Estimated by a model fitted to DFT

- R-3m RbLuSe2(10-14) on I-42d ZnSnSb2(110): estimated r2SCAN+rVV10 work of separation 0.5 J/m²
- Fm-3m CoSi2(111) on P-3m1 AgScSe2(0001): estimated r2SCAN+rVV10 (remark: this method failed a lab check: work of separation) work of separation 1.4 J/m²
- TiIr3(111) grown on CuBSe2(103): estimated r2SCAN+rVV10 (remark: this method failed a lab check: work of separation) work of separation 1.9 J/m²
- Sr(111) on top of ZnO(11−20): estimated r2SCAN+rVV10 (remark: this method failed a lab check: a work of adhesion's change between two substrates) work of separation 1.6 J/m²
- Au(001) on top of CeO2(111): estimated r2SCAN+rVV10 (remark: this method failed a lab check: a work of adhesion's change between two substrates) work of separation 0.8 J/m²
- Fm-3m DyH2(111) on Pm-3n Nb3Te(111): estimated r2SCAN+rVV10 work of separation 2.2 J/m²
- MoP(0001) grown on Mo3B2(110): estimated r2SCAN+rVV10 work of separation 6 J/m²
- Ni5Ge3(110) grown on Pd7Se4(010): estimated r2SCAN+rVV10 work of separation 2.8 J/m²
- TiSe(10-10) grown on YB12(100): estimated r2SCAN+rVV10 work of separation 1.7 J/m²
- C2/m CuNbO3(110) on F-43m CdTe(100): estimated r2SCAN+rVV10 work of separation 0.7 J/m²
- Cr3C2(100) grown on ErMg(100): estimated r2SCAN+rVV10 work of separation 3.7 J/m²
- P63/mmc Nb2GaC(0001) on P42/nmc ZrO2(101): estimated r2SCAN+rVV10 (remark: this method failed a lab check: work of separation) work of separation 2.2 J/m²
- AlGaN2(110) [wurtzite (10-10)] grown on SnF3(111): estimated r2SCAN+rVV10 work of separation 1.6 J/m²
- Ag3Sn(100) grown on PdCoO2(01-12): estimated r2SCAN+rVV10 work of separation 1.5 J/m²
- PrMg(110) grown on DyNiSb(110): estimated r2SCAN+rVV10 (remark: this method failed a lab check: work of separation) work of separation 2 J/m²
- I41md NbAs(103) on Fm-3m Ir(111): estimated r2SCAN+rVV10 work of separation 3.5 J/m²
- Sb(0001) grown on As2Te3(001): estimated r2SCAN+rVV10 (remark: this method failed a lab check: work of separation) work of separation 0.3 J/m²
- β-Co(110) grown on Au(111): estimated r2SCAN+rVV10 work of separation 3.2 J/m²
- Au(111) on Bi2O3(−101) (bismite structure): estimated r2SCAN+rVV10 (remark: this method failed a lab check: a work of adhesion's change between two substrates) work of separation 0.8 J/m²
- Pnma NiGe(101) on P63/mmc RhTe(10-10): estimated r2SCAN+rVV10 work of separation 1.6 J/m²
- Re(0001) grown on CaO(100): estimated r2SCAN+rVV10 (remark: this method failed a lab check: work of separation) work of separation 1.1 J/m²
- Pnma PdGe(101) on P-3m1 SiTe2(10-10): estimated r2SCAN+rVV10 work of separation 1.2 J/m²
- Ni2Si(101) grown on TlSbTe2(0001): estimated r2SCAN+rVV10 (remark: this method failed a lab check: work of separation) work of separation 0.9 J/m²
- Ru(0001) grown on SrCl2(110): estimated r2SCAN+rVV10 (remark: this method failed a lab check: work of separation) work of separation 0.6 J/m²